{"formula": "KNbO3/SrGeO3 interface, coherently strained to (001)-oriented PrScO3", "xc": "an ML model of a dielectric-dependent hybrid + SOC", "remark": "this method failed a lab check", "hole barrier from the first layer into the second [eV]": -0.13}
{"formula": "BaTiO3/LaScO3 interface, coherently strained to (001)-oriented PbHf0.25Ti0.75O3", "xc": "an ML model of a dielectric-dependent hybrid + SOC", "remark": "this method failed a lab check", "hole barrier from the first layer into the second [eV]": 0.23}
{"formula": "NaSbO3/KTaO3 interface, coherently strained to (001)-oriented K0.5Na0.5NbO3", "xc": "an ML model of a dielectric-dependent hybrid + SOC", "remark": "this method failed a lab check", "hole barrier from the first layer into the second [eV]": -0.41}
{"formula": "β-(AlxGa1−x)2O3 (x = 0.75)/β-AlGaO3 interface, coherently strained to (010)-oriented β-Ga2O3", "xc": "an ML model of a dielectric-dependent hybrid + SOC", "remark": "this method failed a lab check", "hole barrier from the first layer into the second [eV]": -0.12}
{"formula": "KTaxSb1−xO3 (x = 0.25)/SrTiO3 interface, coherently strained to (001)-oriented LSAT", "xc": "an ML model of a dielectric-dependent hybrid + SOC", "remark": "this method failed a lab check", "hole barrier from the first layer into the second [eV]": -1.03}
{"formula": "SrZr0.5Hf0.5O3/BaTiO3 on KNbO3(001)", "xc": "an ML model of a dielectric-dependent hybrid + SOC", "remark": "this method failed a lab check", "hole barrier from the first layer into the second [eV]": -0.83}
{"formula": "SrSnO3/Sr0.5Pb0.5ZrO3 on LaLuO3(001)", "xc": "an ML model of a dielectric-dependent hybrid + SOC", "remark": "this method failed a lab check", "hole barrier from the first layer into the second [eV]": -1.24}
{"formula": "KTaO3/Ba0.5Pb0.5Sn0.25Ti0.75O3 interface, coherently strained to (001)-oriented SrTiO3", "xc": "an ML model of a dielectric-dependent hybrid + SOC", "remark": "this method failed a lab check", "hole barrier from the first layer into the second [eV]": -1.00}
{"formula": "SrSnO3/PbTixGe1−xO3 (x = 0.25) interface, coherently strained to (001)-oriented AgTaO3", "xc": "an ML model of a dielectric-dependent hybrid + SOC", "remark": "this method failed a lab check", "hole barrier from the first layer into the second [eV]": -1.66}
{"formula": "SrSnO3/NaSbO3 interface, coherently strained to (001)-oriented SrTiO3", "xc": "an ML model of a dielectric-dependent hybrid + SOC", "remark": "this method failed a lab check", "hole barrier from the first layer into the second [eV]": 0.15}
{"formula": "CaHfO3/KTaxNb1−xO3 (x = 0.5) interface, coherently strained to (001)-oriented SrTiO3", "xc": "an ML model of a dielectric-dependent hybrid + SOC", "remark": "this method failed a lab check", "hole barrier from the first layer into the second [eV]": -0.14}
{"formula": "Ba0.5Pb0.5Hf0.75Sn0.25O3/BaxPb1−xTiO3 (x = 0.5) interface, coherently strained to (001)-oriented BiSc0.5In0.5O3", "xc": "an ML model of a dielectric-dependent hybrid + SOC", "remark": "this method failed a lab check", "hole barrier from the first layer into the second [eV]": -0.39}
{"formula": "SrSnO3/LaxBi1−xScO3 (x = 0.5) interface, coherently strained to (001)-oriented KTaO3", "xc": "an ML model of a dielectric-dependent hybrid + SOC", "remark": "this method failed a lab check", "hole barrier from the first layer into the second [eV]": -1.57}
{"formula": "LaxBi1−xInO3 (x = 0.5)/SrHfxGe1−xO3 (x = 0.5) interface, coherently strained to (001)-oriented SrSn0.75Ti0.25O3", "xc": "an ML model of a dielectric-dependent hybrid + SOC", "remark": "this method failed a lab check", "hole barrier from the first layer into the second [eV]": 1.08}
{"formula": "BaxCa1−xTiO3 (x = 0.5)/LaScO3 interface, coherently strained to (001)-oriented KNbO3", "xc": "an ML model of a dielectric-dependent hybrid + SOC", "remark": "this method failed a lab check", "hole barrier from the first layer into the second [eV]": 0.17}
{"formula": "KxNa1−xTaO3 (x = 0.5)/SrxPb1−xTiO3 (x = 0.5) interface, coherently strained to (001)-oriented SrTiO3", "xc": "an ML model of a dielectric-dependent hybrid + SOC", "remark": "this method failed a lab check", "hole barrier from the first layer into the second [eV]": -1.36}